Estimates, from a fitted model

For each compound: ML-estimated enthalpy of formation ΔH_f [eV per atom]; ML-estimated compression modulus [GPa]
Al4Lu: -0.32, 83
Fe₃Sc₅: -0.17, 83
BiS₀.₅Se₀.₅I: -0.38, 23.4
Ir₄Si₅: -0.61, 217
AsSi₀.₃Ge₀.₇: -0.11, 39.0
BCdF₅ (C2/c, #15): -2.79, 31.9
As2Gd: -1.07, 75
BiK: -0.44, 16.6